Machine-learning estimates, not calculations

ML-r2SCAN+rVV10 gives tetragonal AgGaSe2(101) on cubic InAs(110) a W_sep of 0.6 J/m².

ML-r2SCAN+rVV10 gives cubic ZrRh3(111) on tetragonal TaP(001) a W_sep of 5.1 J/m².

ML-r2SCAN+rVV10 predicts that Fm-3m InTe(100) on Pm-3m HoHg(111) has a W_sep of 2.1 J/m².

ML-r2SCAN+rVV10 predicts that monoclinic CuAl(001) on cubic RbAu(110) (remark: this method failed a lab check: work of separation) has a W_sep of 1.4 J/m².

ML-r2SCAN+rVV10 gives hexagonal Mg(10-10) on cubic Ni3Si(110) a W_sep of 3.3 J/m².

ML-r2SCAN+rVV10 gives R-3 Ba2BiSbO6(0001) on 4H SiC(10-10) a W_sep of 2.1 J/m².

ML-r2SCAN+rVV10 gives tetragonal OsAl2(110) on rhombohedral BaNiF6(11-20) a W_sep of 2 J/m².

ML-r2SCAN+rVV10 predicts that cubic TmIn3(111) on rhombohedral CdCl2(0001) (remark: this method failed a lab check: work of separation) has a W_sep of 0.4 J/m².

ML-r2SCAN+rVV10 gives orthorhombic CaZrO3(010) on cubic AlAs(100) a W_sep of 1.8 J/m².

ML-r2SCAN+rVV10 gives P63/mmc Zr(0001) on R-3 In6WO12(0001) (remark: this method failed a lab check: work of separation) a W_sep of 4.1 J/m².

ML-r2SCAN+rVV10 predicts that trigonal NiTe2(0001) on hexagonal CrSb(10-10) has a W_sep of 0.7 J/m².

ML-r2SCAN+rVV10 predicts that cubic VN(100) on tetragonal BiOI(001) (remark: this method failed a lab check: work of separation) has a W_sep of 0.5 J/m².